Output of a DFT surrogate for real and hypothetical materials (not simulated directly):

When the point defect V_Ce in TlCeS2 in R-3m, rhombohedral (in the growth limit that most favours this defect) is calculated with ML-r2SCAN+rVV10 with HSE06 band edges (remark: further charges may be stable), the formation energy with Fermi level in mid gap is 0.78 eV.

When Ti5CN4 in P6/mmm, hexagonal is calculated with ML-r2SCAN meta-GGA (remark: without LO-TO splitting), the highest zone-center phonon is 692 cm⁻¹.

When glassy In0.56Ga0.41Sn0.03Ox is calculated with ML-r2SCAN+rVV10 (remark: a learned potential made the glass), the Young's modulus is 113 GPa.

We ran ML-r2SCAN meta-GGA on Al4N2S3 in C2/m, monoclinic and found that its predicted band gap is 2.16 eV.

We ran ML-HSE06 hybrid DFT on LiHgTiVO6 in Pc and found that its static dielectric constant is 39.5.

When Zn6Pt2Se in R3, rhombohedral is calculated with ML-r2SCAN meta-GGA, the plasma frequency is 3.70 eV.

When K2LiVBr6 in C2/m, monoclinic is calculated with ML-r2SCAN+U, the electron effective mass is 9.3 electron masses.

When a SrRuO3(010)/RuS2(100) junction is calculated with ML-r2SCAN+rVV10 (remark: this method failed a lab check), the work of separation is 1.89 J/m².

We ran ML-r2SCAN meta-GGA on PbHf3O8 in I-42m, tetragonal and found that its static dielectric constant is 64.1.

We ran ML-r2SCAN and r2SCAN+rVV10 on InGaAlSb3 in Imm2 and found that its electronic permittivity is 13.2.

We ran ML-r2SCAN+U on Sr12Sc14O33 in I-4 and found that its predicted band gap is 3.24 eV.

When amorphous B56Al27P11Si6 oxide is calculated with ML-r2SCAN+rVV10 (remark: a learned potential made the glass), the Young's modulus is 47.7 GPa.

We ran ML-r2SCAN with HSE06 band edges on the point defect O_i in MgB2O4 in C2/m, monoclinic (remark: further charges may be stable) and found that its transition level above valence band (0/-1) is 3.20 eV.

We ran ML-r2SCAN meta-GGA on Sr21LuCr7Se44 in Pnnm, orthorhombic and found that its electronic permittivity by r2SCAN is 8.1.

We ran ML-r2SCAN meta-GGA on BaSr2IF5 in P4/nmm, tetragonal and found that its hole mass is 1.70 m_e.

When the ScB2–SiGe(110) interface is calculated with ML-r2SCAN with HSE06 band edges (remark: this method failed a lab check), the electron barrier is 0.65 eV.

When KTmO2 in R-3m, rhombohedral is calculated with ML-r2SCAN+rVV10, the shear modulus is 63 GPa.

When KFe(SeO3)2 in P-3m1 is calculated with ML-r2SCAN+U and HSE06, the electronic permittivity is 3.34.

We ran ML-r2SCAN meta-GGA on the neutral point defect V_O in LiAc2PdO6 in P21/c, monoclinic (under oxygen-rich conditions) and found that its formation energy is 1.03 eV.

When amorphous Si30Se45Te25 is calculated with ML-r2SCAN+D3 (remark: a learned potential made the glass), the formation energy is -0.24 eV/atom.

We ran ML-r2SCAN+U, with HSE06's ε∞ on NiMnAs2O7 in C2 and found that its static dielectric constant is 11.1.

We ran ML-r2SCAN meta-GGA on Y4AuTe3 in Cm, monoclinic and found that its bulk modulus is 63 GPa.

When ErZn12 on 3C-SiC(001) is calculated with ML-r2SCAN meta-GGA, the interface energy is 1.96 J/m².

We ran ML-HSE06+SOC on In0.1875Al0.125Ga0.6875As/MgSe on GaAs(110) (remark: this method failed a lab check) and found that its electron barrier from the first layer into the second is 0.37 eV.